# Surrogate-model predictions for materials that may not exist (not simulated directly)

At the ML-r2SCAN+rVV10 level, ScInTe₃ (Cmc2₁, #36) shows a predicted least direct gap of 0.9 eV. At the ML-HSE06 level, Sr₆Sb₃P (P2₁/c, #14) shows a predicted least direct gap of 1.4 eV. According to ML-HSE06, SrAg₂O₆ (P-31m, #162) has a predicted least direct gap of 2.5 eV. According to ML-HSE06, KOsOBr₄ (P4/nmm, #129) has a predicted least direct gap of 1.1 eV. According to ML-HSE06, chromium tantalate (I4₁md, #109) has a predicted least direct gap of 4.0 eV. At the ML-HSE06 level, K₂PbS₂ (P2₁/c, #14) shows a predicted least direct gap of 2.4 eV. According to ML-HSE06, BaCdF₄ (C2/c, #15) has a predicted least direct gap of 6.4 eV. According to ML-r2SCAN+rVV10, C₄H₁₂Cl₄O₂Zr (Cc, #9) has a predicted least direct gap of 4.3 eV. At the ML-r2SCAN+U level, Ca₂MnWO₆ (R3, #146) shows a predicted least direct gap of 2.5 eV. According to ML-HSE06, Ba₂HfSn₂SeO₁₀ (P1, #1) has a predicted least direct gap of 4.2 eV. According to ML-r2SCAN, sulfur mononitride (C2/m, #12) has a predicted least direct gap of 2.5 eV. According to ML-r2SCAN+rVV10, Mg₅P₂Te₂ (P-4m2, #115) has a predicted least direct gap of 1.9 eV. According to ML-HSE06, CGe₂O₆ (Pbcn, #60) has a predicted least direct gap of 4.8 eV. At the ML-HSE06 level, C16H16N4O4 (Cm) shows a predicted least direct gap of 4.1 eV. According to ML-r2SCAN, NiPd₃O₈ (R-3m, #166) has a predicted least direct gap of 1.3 eV. At the ML-r2SCAN+U level, strontium orthotellurate (P4₃, #78) shows a predicted least direct gap of 4.0 eV.